Surrogate-model predictions

α-quartz SiO2, Zn atom occupying a Si site paired with interstitial F
functional: surrogate HSE06
remark: shallow levels aren't counted
-1/-2 ionization level above the VBM: 3.67 eV

alpha-Al2O3, substitutional C on the Al sublattice paired with a Na atom at an interstitial site
functional: ML-estimated HSE06
remark: shallow levels aren't counted
E(+3/+2) − E_VBM: 0.17 eV